Task: estimate the ML-r2SCAN+rVV10 result for Ta7S12 (Pnnm).
Answer: shear modulus G 56 GPa

Q: What does ML-r2SCAN give for Hf2ON2 (Pnma)?
A: The shear modulus G is 120 GPa.

Q: What does ML-r2SCAN+U give for Y2CoTiO6 (No. 146)?
A: The shear modulus G is 63 GPa.

Task: estimate the ML-r2SCAN+rVV10 result for CsLa2NaS4 (Cmcm).
Answer: shear modulus G 21 GPa